Values estimated by a neural network for known or invented materials (not calculations)

ML-r2SCAN+rVV10 predicts that YThGeAs (P42/mmc) has a cohesive energy (E_coh) of 5.75 eV atom⁻¹.
ML-r2SCAN+rVV10 gives MgCdZn2S4 (I-42m) a cohesive energy (E_coh) of 3.41 eV atom⁻¹.
ML-DFT-r2SCAN predicts that ZrNbAl (I41md) has a cohesive energy (E_coh) of 5.54 eV atom⁻¹.
ML-DFT-r2SCAN predicts that Nd17CrZr6O36 (P1) has a cohesive energy (E_coh) of 7.02 eV atom⁻¹.
ML-DFT-r2SCAN predicts that EuCoGa (P-62m) has a cohesive energy (E_coh) of 3.49 eV atom⁻¹.
ML-r2SCAN+rVV10 predicts that C18H8Ag3N3O3 (Amm2) has a cohesive energy (E_coh) of 5.49 eV atom⁻¹.
ML-DFT-r2SCAN predicts that Ti3Ir2Mn (P4/mmm) has a cohesive energy (E_coh) of 5.95 eV atom⁻¹.
ML-DFT-r2SCAN gives CdI2 (P1) a cohesive energy (E_coh) of 1.91 eV atom⁻¹.